| crystal | space group | functional | G [GPa] |
|---|---|---|---|
| orthorhombic AgPu₅P₄ | Immm | ML-DFT-r2SCAN | 42.3 |